Machine-learning estimates, not calculations

Q: What does ML-predicted r2SCAN+rVV10 give for K₃AuO(110) with a Pd₄Se(100) overlayer (remark: this method failed a lab check: work of separation)?
A: The work of interfacial separation is 1.01 J m-2.

Q: What does ML-predicted r2SCAN+rVV10 give for NiB(110) with a PrCd(110) overlayer?
A: The work of interfacial separation is 3.08 J m-2.

Q: What does ML-predicted r2SCAN+rVV10 give for Fe(110) with a Hf₂Si(211) overlayer?
A: The work of interfacial separation is 4.08 J m-2.

Q: What does ML-predicted r2SCAN+rVV10 give for Pnma PdSi(101) on P63/mmc PdTe(10-10)?
A: The work of interfacial separation is 1.22 J m-2.

Q: What does ML-predicted r2SCAN+rVV10 give for GaN(101̄0) (wurtzite type) covered by Cu₃Au(111) (remark: this method failed its lab check)?
A: The work of separation (WoS) is 1.81 J m-2.

Task: estimate the ML-predicted r2SCAN+rVV10 result for LaCuOS(102) with a BaMgF₄(010) overlayer.
Answer: work of interfacial separation 0.76 J m-2

Task: estimate the ML-predicted r2SCAN+rVV10 result for Fd-3m SrPd2(110) on Cmce BaSiN2(010) (remark: this method failed a lab check: work of separation).
Answer: work of interfacial separation 1.34 J m-2

Task: estimate the ML-predicted r2SCAN+rVV10 result for Ta-ended TaB₂(0001) (aluminium diboride type) covered by Tl(0001) (remark: this method has passed no lab check, and failed one on pairs that react).
Answer: work of separation (WoS) 2.25 J m-2